1. AlCuF5 [Immm], (110)-oriented surface, from the bulk band edges: ML-HSE valence band maximum below the vacuum level 10.20 eV